Formula	Space group	Theory	Predicted band gap [eV]
BaRaAl8Te7S7	#38	ML-DFT-HSE06	3.1
Rb2BaCdBiAs	#26	ML-DFT-HSE06	0.4
Sc2Ir3Ga	P-3m1	ML-DFT-HSE06	0.0
Y2NiRuO6	#14	ML-DFT-HSE06	1.8
SrMg7Ge16O40	#5	ML-DFT-HSE06	4.9
CaVBi3RhO10	#75	ML-DFT-HSE06	0.8
Bi3Ge5BPoO18	P21	ML-DFT-HSE06	4.7
TlAgMgHgS4	#82	ML-HSE06 with spin-orbit coupling	1.2
Ba2MgO2Cl2	#64	ML-DFT-HSE06	5.2
Bi14WO24	P1	ML-DD-r²SCANH with spin-orbit coupling	3.9
HgYVI6	#149	ML-DFT-HSE06	1.1
CuIn2Cr2S6	#12	ML-DFT-HSE06	1.2
MgAl2ZrN4	#141	ML-DFT-HSE06	1.8
ZnMo2O7	#148	ML-DFT-HSE06	5.1
Ca3Y15Mg18Ti2Cu8	#71	ML-DFT-HSE06	0.0
Ba7Sc(AgSe3)6	R-3	ML-DFT-HSE06	0.0
Ti8ON2	#12	ML-DFT-HSE06	0.0
Tl2Ni(TeO3)2	#166	ML-DFT-HSE06	3.4
C5H6N4	#2	ML-DFT-HSE06	4.2
Bi6ZrO8(PO4)2	C2	ML-DFT-HSE06	4.1
PbSn3Nb4O12F4	P2/c	ML-DFT-HSE06	3.2
Li8Mn13O32	R32	ML-DFT-HSE06	0.2
Ga4SnAs2Te	I-4	ML-DFT-HSE06	0.8
Rb2HgPb	#113	ML-DFT-HSE06	0.5
NaIn2PSe2	#9	ML-DFT-HSE06	1.8
Ce2In2Sb3Se	#200	ML-DFT-HSE06	0.0
Ba2MoF7	#1	ML-DFT-HSE06	4.1
LaRhO2	Immm	ML-DFT-HSE06	0.0
Ba2PtO4	#35	ML-DFT-HSE06	1.4
Ba5Sb2Te2	R-3m	ML-DFT-HSE06	1.4
magnesium bromide	#164	ML-DFT-HSE06	5.6
LiAgHfF6	P-31c	ML-DFT-HSE06	5.3